# Surrogate-model predictions for real and hypothetical materials (not first-principles results)

ML-HSE run on ZnIn2O4 (Fd-3m), Cl on O's site (remark: further charges may be stable) finished: ε(+1/0) − Ev = 2.92 eV